Estimated by a model fitted to DFT

- bixbyite In2O3 (Ia-3), S on O's site next to interstitial H: estimated HSE06 hybrid DFT association energy (positive = bound) for S$_{\mathrm{O}}^{+2}$ + H$_{\mathrm{i}}^{+1}$ -> (S$_{\mathrm{O}}$–H$_{\mathrm{i}}$)$^{+3}$ -0.45 eV
- zinc-blende SiGe (F-43m), Sb on Si's site next to Y on Si's site, an ordered alloy: ML-predicted HSE06 hybrid DFT association energy (positive = bound) for Sb$_{\mathrm{Si}}^{+1}$ + Y$_{\mathrm{Si}}^{0}$ -> (Sb$_{\mathrm{Si}}$–Y$_{\mathrm{Si}}$)$^{+1}$ 0.04 eV